# Values estimated by a neural network for possibly hypothetical materials (not calculations)

- In0.125Al0.4375Ga0.4375Sb–InxAl1−xAs (x = 0.0625) heterointerface, strained to GaSb (001): ML-HSE06 with spin–orbit coupling (remark: this method failed a lab check) electron barrier from the first layer into the second -0.50 eV
- Si0.71875Ge0.28125/Si0.125Ge0.875 on GaAs(110): ML-HSE06 with spin–orbit coupling (remark: this method failed a lab check) electron barrier from the first layer into the second 0.29 eV
- InSb–GaP heterointerface, strained to Al0.4375Ga0.5625P (001): ML-HSE06 with spin–orbit coupling (remark: this method failed a lab check) electron barrier from the first layer into the second 0.85 eV
- Si0.40625Ge0.59375/Si0.96875Ge0.03125 on In0.375Al0.625As(110): ML-HSE06 with spin–orbit coupling (remark: this method failed a lab check) electron barrier from the first layer into the second -0.20 eV
- AlAs1−xPx (x = 0.5)–AlxGa1−xP (x = 0.6875) heterointerface, strained to In0.375Al0.625As (001): ML-HSE06 with spin–orbit coupling (remark: this method failed a lab check) electron barrier from the first layer into the second -0.06 eV
- Al0.5625Ga0.4375Sb/Al0.6875Ga0.3125As0.25Sb0.75 on In0.3125Ga0.6875Sb(001): ML-HSE06 with spin–orbit coupling (remark: this method failed a lab check) electron barrier from the first layer into the second -0.10 eV
- In0.6875Ga0.3125As0.8125P0.1875–InAs1−xPx (x = 0.375) heterointerface, strained to InP (001): ML-HSE06 with spin–orbit coupling (remark: this method failed a lab check) electron barrier from the first layer into the second 0.02 eV
- InxGa1−xN (x = 0.3125)–In0.125Al0.375Ga0.5N heterointerface, strained to GaN (0001): ML-HSE06 with spin–orbit coupling (remark: this method failed a lab check) electron barrier from the first layer into the second 0.89 eV
- InxGa1−xSb (x = 0.625)–InxGa1−xSb (x = 0.375) heterointerface, strained to AlAs0.125Sb0.875 (001): ML-HSE06 with spin–orbit coupling (remark: this method failed a lab check) electron barrier from the first layer into the second 0.04 eV
- In0.625Ga0.375As/Hg0.5625Zn0.4375S0.1875Se0.625Te0.1875 on GaAs(001): ML-HSE06 with spin–orbit coupling (remark: this method failed a lab check) electron barrier from the first layer into the second -0.33 eV
- In0.1875Ga0.8125As0.6875Sb0.3125/In0.375Ga0.625As0.9375Sb0.0625 on In0.4375Al0.5625P(001): ML-HSE06 with spin–orbit coupling (remark: this method failed a lab check) electron barrier from the first layer into the second -0.28 eV
- GaN–In0.3125Al0.1875Ga0.5N heterointerface, strained to Al0.1875Ga0.8125N (10−10): ML-HSE06 with spin–orbit coupling (remark: this method failed a lab check) electron barrier from the first layer into the second -0.59 eV
- GaAs/Si on Si(001): ML-HSE06 with spin–orbit coupling (remark: this method failed a lab check) electron barrier from the first layer into the second -0.39 eV
- AlAs0.3125Sb0.6875/In0.0625Ga0.9375Sb on In0.6Ga0.4As(001): ML-HSE06 with spin–orbit coupling (remark: this method failed a lab check) electron barrier from the first layer into the second -0.05 eV
- In0.125Ga0.875As0.625Sb0.375–AlxGa1−xAs (x = 0.875) heterointerface, strained to InP (110): ML-HSE06 with spin–orbit coupling (remark: this method failed a lab check) electron barrier from the first layer into the second 0.43 eV
- InxGa1−xAs (x = 0.9375)–InxGa1−xP (x = 0.8125) heterointerface, strained to InP (001): ML-HSE06 with spin–orbit coupling (remark: this method failed a lab check) electron barrier from the first layer into the second 0.51 eV
- Si1−xGex (x = 0.6875)–Si1−xSnx (x = 0.09375) heterointerface, strained to Si0.75Ge0.25 (110): ML-HSE06 with spin–orbit coupling (remark: this method failed a lab check) electron barrier from the first layer into the second -0.28 eV
- AlxGa1−xAs (x = 0.375)–In0.5Al0.5As0.3125P0.6875 heterointerface, strained to In0.125Al0.875As (001): ML-HSE06 with spin–orbit coupling (remark: this method failed a lab check) electron barrier from the first layer into the second 0.01 eV
- InAs/In0.75Al0.25As0.5P0.5 on GaSb(001): ML-HSE06 with spin–orbit coupling (remark: this method failed a lab check) electron barrier from the first layer into the second 0.54 eV
- InxGa1−xAs (x = 0.5625)–GaAs1−xPx (x = 0.25) heterointerface, strained to InP (001): ML-HSE06 with spin–orbit coupling (remark: this method failed a lab check) electron barrier from the first layer into the second 0.36 eV
- MgS0.9375Se0.0625/In0.6875Al0.3125P on GaAs(001): ML-HSE06 with spin–orbit coupling (remark: this method failed a lab check) electron barrier from the first layer into the second -0.27 eV
- AlAs1−xPx (x = 0.4375)–GaAs heterointerface, strained to AlP0.75Sb0.25 (001): ML-HSE06 with spin–orbit coupling (remark: this method failed a lab check) electron barrier from the first layer into the second 0.15 eV
- InAs/Al0.8125Ga0.1875As0.375Sb0.625 on InP(001): ML-HSE06 with spin–orbit coupling (remark: this method failed a lab check) electron barrier from the first layer into the second 1.15 eV
- Zn0.125Mg0.875S/ZnSe0.5Te0.5 on Zn0.625Cd0.375Se(001): ML-HSE06 with spin–orbit coupling (remark: this method failed a lab check) electron barrier from the first layer into the second -0.17 eV